{"compound": "FePdSeO3", "space_group": "P212121", "method": "ML-r²SCAN", "mean sound speed [km/s]": 2.54}
{"compound": "tetragonal CsCoAs", "space_group": "P4/nmm", "method": "ML-r²SCAN", "mean sound speed [km/s]": 1.63}